Machine-learning estimates, not calculations

| Compound | Space group | Case | Functional | Result |
|---|---|---|---|---|
| 4H-SiC | - | N_C-Cu_i complex | surrogate HSE06 | binding energy of the 0 complex 1.1 eV |
| monoclinic HfO2 | - | F occupying one O site adjacent to the Cu interstitial | surrogate HSE06 | binding energy, neutral complex from neutral partners 1.45 eV |
| alpha-Al2O3 | R-3c | B at an Al site next to a Ga atom occupying an Al site | ML-estimated HSE06 | binding energy (positive if they attract) (B_Al(+1) + Ga_Al(0) → B_Al–Ga_Al(+1)) 0.13 eV |
| monoclinic ZrO2 | - | Cu_i-F_i pair | ML-HSE06 | fixed-charge binding energy for Cu_i(-1) + F_i(-1) → Cu_i–F_i(-2) 0.23 eV |
| beta-Ga2O3 | C2/m | Cr at an interstitial site immediately neighbouring the F_O substitutional defect | surrogate HSE06 | fixed-charge binding energy (q = +4) -1.11 eV |
| bixbyite In2O3 | - | O on In's site next to Y on In's site | ML-predicted HSE06 | binding energy of the -1 complex 0.68 eV |
| β-Si3N4 | - | 1NN complex of As at a site normally held by N with Be substituting for Si | estimated HSE06 | binding energy (positive if they attract) (between neutral defects) 3.65 eV |
| wurtzite GaN | P63mc | nearest-neighbour configuration of the Li_i defect and an interstitial Be atom | ML-HSE06 | energy released by the reaction Be_i(+2) + Li_i(+1) + 2 e⁻ → Be_i–Li_i(+1) -0.13 eV |
| diamond-cubic Ge | Fd-3m | B-on-Ge substitution with Re substituting for Ge as its nearest neighbour | surrogate HSE06 | binding energy, neutral complex from neutral partners 0.99 eV |
| α-quartz SiO2 | P3221 | Cd atom occupying a Si site paired with interstitial Li | ML-estimated HSE06 | energy gain upon Cd_Si(-1) + Li_i(+1) → Cd_Si–Li_i(0) 1.69 eV |
| h-BN | P63/mmc | fluorine substituting for nitrogen next to an oxygen atom occupying a nitrogen site | surrogate HSE06 | complex binding energy for total charge +3 -2.1 eV |
| silicon | - | extra, interstitial F atom beside a Cu atom at an interstitial site | estimated HSE06 | charge-conserving binding energy for Cu_i(+1) + F_i(-1) → Cu_i–F_i(0) 0.86 eV |